Machine-learning estimates, not calculations

compound; functional; remark; work of separation [J/m²]
CoSn(0001)/GaS(0001) interface; surrogate r2SCAN+rVV10; this method failed a lab check: work of separation; 0.97
bcc W(110)/Pt2B(10-10) interface; surrogate r2SCAN+rVV10; -; 4.63
AgAlO2(10-10)/Ba2ZrO4(001) interface; surrogate r2SCAN+rVV10; -; 0.61
PbS(100)/CaS(100) interface; surrogate r2SCAN+rVV10; -; 0.95